Properties predicted by machine learning for possibly hypothetical materials (not calculations).

1. Ba2GaInLa7O20 (space group P-1): ML-r²SCAN shifted to the HSE06 gap predicted absorption edge offset above E_g 0.086 eV